Rb2ZnTe2 (Ibam, No. 72)
functional: ML-r2SCAN
estimated band-gap energy: 2.59 eV

GaAs with an a-Zr0.9Mg0.1Te1.9 overlayer
functional: ML-r2SCAN with hybrid band edges
remark: a learned potential made the glass; this method failed a lab check
conduction band step from GaAs to Zr0.9Mg0.1Te1.9: 1.09 eV

amorphous SiO2/HfO2 with a mixed-oxide dipole layer (50% Be, 50% Mg)
functional: ML-r2SCAN
remark: a learned potential made the glass; this method failed a lab check; the HfO2 is largely crystalline
threshold voltage shift: -0.148 V

Ba2FeScO6 (Fm-3m, No. 225), evaluated at temperature T = 300 K
functional: ML-r2SCAN+U
phonon thermal conductivity of the isotopically pure crystal: 9.0 W/(m K)

RbSmO2(10-14)/CuAlS2(101) heterostructure
functional: ML-r2SCAN+rVV10 with HSE06 band edges
remark: 4f levels left out
valence band step from CuAlS2 to RbSmO2: -0.26 eV

Fe3Co7Cu3Si6Pb6 (Pmma)
functional: ML-r2SCAN
plasma energy: 2.68 eV

GaTaO4 (C222_1, No. 20), (110) slab, from the bulk band edges
functional: ML-HSE06
ionisation energy: 8.81 eV

K2ScIO6 (Cmcm)
functional: ML-r2SCAN
electron effective mass: 0.65 m_e

SnSi7 (P-43m, No. 215)
functional: ML-r2SCAN
orientation-averaged linear expansion coefficient α(300 K): 3.6 ppm/°C

CoPtS2 (R-3m, No. 166), migration of the S vacancy, path: the easiest
functional: ML-r2SCAN+U on a learned potential's paths
E_mig: 3.06 eV

glassy SiAlOxNy (Si:Al = 64:36, O:N = 80:20)
functional: ML-r2SCAN+rVV10
remark: a learned potential made the glass
tensile modulus: 120 GPa

Be3Tl deposited on a-HfO2
functional: ML-r2SCAN
remark: a learned potential made the glass; this method failed a lab check
EWF: 3.47 eV

GaP(110)/Ca2Ta2O7(100) heterostructure, lattice match 2
functional: ML-r2SCAN+rVV10 with HSE06 band edges
valence band step from Ca2Ta2O7 to GaP: 1.17 eV

CuInSb2 (P3m1, No. 156)
functional: ML-r2SCAN
plasma energy: 5.01 eV

La2Al5SbRuWO15 (I-4c2, No. 120), interchange of one Ru atom and one Sb atom, charge: 0
functional: ML-r2SCAN
formation energy of a pair of neighbouring anti-site defects: 2.26 eV

Mn2Fe7 (P-3m1, No. 164), (0001) slab
functional: ML-r2SCAN
WF: 3.83 eV

Al2Ni3N6O8F14 (C2/m, No. 12)
functional: ML-HSEsol
E_form: -1.62 eV atom⁻¹

amorphous Ti57La26Ge17 oxide
functional: ML-r2SCAN+rVV10
remark: a learned potential made the glass
formation energy: -3.20 eV atom⁻¹

MoBS4 (P1, No. 1)
functional: ML-HSE06+D3
estimated band-gap energy: 2.01 eV

BaZrO3(100)/CrN(100) heterostructure
functional: ML-r2SCAN+rVV10 with HSE06 band edges
valence band step from CrN to BaZrO3: -2.75 eV

Ti3VRh2 (P4/mmm), (101) surface
functional: ML-r2SCAN
γ_surf: 2.31 J m-2

Cu4FeTiO6 (Cm, No. 8)
functional: ML-HSE06
estimated band-gap energy: 1.97 eV

RbNa2Al3Te6 (F23, No. 196)
functional: ML-r2SCAN+rVV10
estimated band-gap energy: 2.41 eV

Sr2GdZn3Sn3SbO12 (P-1)
functional: ML-r2SCAN
effective hole mass: 1.65 m_e

LiCu3MgSi2S7 (Cc, No. 9)
functional: ML-r2SCAN
shear modulus of elasticity: 29.9 GPa

Co(0001) on top of rutile-type SiO2(110)
functional: ML-r2SCAN+rVV10 with HSE06 band edges
Schottky barrier to the conduction band: 3.74 eV

Na3PaS4 (Cmmm)
functional: ML-HSE06
electronic dielectric constant: 4.55

Y15Al4Co3 (P6_3/mmc, No. 194)
functional: ML-r2SCAN
plasma energy: 1.24 eV

AgAuF6 (R-3, No. 148)
functional: ML-r2SCAN
E_form: -1.20 eV atom⁻¹

β-(In0.125Ga0.875)2O3–β-(Al0.375Ga0.625)2O3 heterointerface, (001) orientation, at the in-plane lattice constant of β-Al0.75Ga1.25O3
functional: an ML model of a dielectric-dependent hybrid+SOC
remark: this method failed a lab check
valence band step from β-Al0.75Ga1.25O3 to β-In0.25Ga1.75O3: 0.11 eV

Hf2Nb3C2 (I4/mmm, No. 139)
functional: ML-r2SCAN
estimated band-gap energy: 0.00 eV

MgSe (F-43m, No. 216)
functional: ML-r2SCAN+rVV10, quasi-harmonic to first order
r²SCAN orientation-averaged coefficient of linear thermal expansion at 300 K: 5.4 ppm/°C